Machine-learning estimates (not calculations).

When tetragonal Ba$_2$ThS$_6$ (space group P4$_2$/nmc) is calculated with ML-HSE, the electronic polarizability is 33.3 Å³ per formula unit.
We ran ML-r²SCAN on tetragonal CuAs$_2$BSe$_4$ (space group I-4) and found that its maximum phonon gap width Δω$_{max}$ is 237 cm⁻¹.